BaCo3(CO3)4 [R3] | ML-r2SCAN+U | AU: 1.63
Ti4C2AsTe [P-6m2] | ML-r2SCAN | total density of states (TDOS) at EF: 0.444 per eV per atom
Ba2ZnO3 [C2/c] | ML-r2SCAN shifted to the HSE06 gap | photon energy hν at the 10 per micron onset of direct absorption: 5.16 eV
ScRhAu2 [I4/mmm] | ML-r2SCAN | ratio of absorption cross-section to particle volume for a small sphere suspended in water at wavelengths of 700 to 1350 nm: 4.32 μm²/μm³
NaBaZnCl6 [C2] | ML-r2SCAN+U+rVV10 | predicted Eg^SOC: 0.42 eV
BaSrRuNbO6 [Fddd] | ML-r2SCAN | magnetization: 0.092 T
C6H22Cl4Pt2Sn [P-1] | ML-r2SCAN+rVV10 | hole density-of-states effective mass: 9.1 m_e
TiV3O8 [Cc] | ML-r2SCAN+U and HSE06 | largest longitudinal piezoelectric voltage constant: 16 mV m/N
Ti6Ni2V [Immm] | ML-r2SCAN | lowest free-carrier plasma energy: 1.44 eV
Ra3BeZr6Cl18 [R-3c] | ML-r2SCAN+SOC | conduction-band spin splitting: 0.0 meV
Ba8Ge15RuO40 [Pm] | ML-r2SCANh | largest atomic magnetic moment: 1.19 Bohr magnetons
HgMnGa4Se8 [C2] | ML-r2SCAN+rVV10 shifted to the HSE06 gap | predicted blueshift of the absorption onset from the bandgap: 0.110 eV
Mg3CuAu5 [P63/mcm] | ML-r2SCAN | imaginary part of the interband dielectric function at 5 eV: 3.97
Zr2N2O [P-3m1] | ML-r2SCAN | ionic contribution to the dielectric constant: 30.1
Ho3GaS6 [Cmc21] | ML-r2SCAN | hole polaron stabilization energy: 66 meV
Ti3Rh [Imm2] | ML-r2SCAN | imaginary part of the interband dielectric function at 1.5 eV: 36.6
Ca2CoTaO6 [P21/c] | ML-r2SCAN+U shifted to the HSE06 gap | n∞: 2.16
DyNiCuSi2 [P4/nmm] | ML-r2SCAN | imaginary part of the interband dielectric function at 0.5 eV: 37.0
Pnma YScO3(110) on P63mc GaN(11-20) | ML-r2SCAN+rVV10 with HSE06 band edges | Ec(YScO3) - Ec(GaN): 1.87 eV
LaSi11Ni5PtRh [P-4m2] | ML-r2SCAN | density: 6.32 g/cm³
Sb2O2(TeO4) [P21212] | ML-r2SCAN+rVV10 and r2SCAN | largest piezoelectric energy harvesting (PEH) figure of merit: 0.79 GPa
Cs2Cu3Au3S4 [Cm] | ML-r2SCAN | hydrostatic piezoelectric strain coefficient (magnitude): 1.93 pC/N
CdBiP [C2] | ML-r2SCAN+rVV10 | B/G ratio: 2.60
Ga2S3 (gallium sesquisulfide) [P61] | ML-r2SCAN+rVV10 and r2SCAN | second-order elastic constant C13: 19 GPa